Surrogate-model predictions

Crystal  Case  Theory  Binding energy of the complex (Fermi level at the conduction band minimum, positive means attraction) [eV]
4H-SiC  pair made of an Au dopant on a Si site and a vanadium dopant on a Si site  ML-estimated HSE  -0.45